{"formula": "PbMg7Ra4O12", "sg": "P3m1", "xc": "ML-r²SCANh", "predicted band gap [eV]": 3.15}
{"formula": "Ge–As–Te–S glass (19 at.% Ge, 38 at.% As, 6 at.% Te and 37 at.% S)", "xc": "ML-r²SCAN+D3", "remark": "a learned potential made the glass", "formation energy [eV/atom]": -0.06}